Estimates, from a fitted model

For each compound: ML-estimated hardness [gigapascals]; ML-estimated thermal conductivity [W/(m K)]; ML-estimated highest optical phonon frequency [cm⁻¹]
Ta5Sn3 is 5.2 6.6 230
CoB2 is 16.3 40.4 890
Ni4N60 is 1.48 3.16 2700
GaBW is 12.7 25.2 660
RbSe is 0.65 0.84 220
TlAg3O3 is 1.52 1.12 510
C5SN6 is 2.28 6.6 2500
InP0.92Sb0.08 is 4.59 16.4 320
hexagonal Zr2Ta (P63/mmc) is 2.79 14.0 200
SSi is 3.33 10.3 540
AuI3 (Pnma) is 0.68 0.68 190
cubic LuTaVMoW (Im-3m) is 5.4 23.3 280
Ti0.48Ta0.52C is 29.2 41.6 690
Mg5Si3 (P63/mcm) is 4.98 4.35 320
DyGa8.9Cu3.1 is 5.0 32.1 260
Pt2AuSi is 3.82 17.8 350